Formula  Symmetry  System  Method  Remark  (0/-1) thermodynamic transition level above the valence band edge [eV]
Sr2BiV3O11  P-1  interstitial H  ML-r2SCAN with HSE06 band edges  further charges may be stable  3.83